rhombohedral Fe4CI6O [R3m] is described by an ML-estimated lattice constant of 13.7 Å.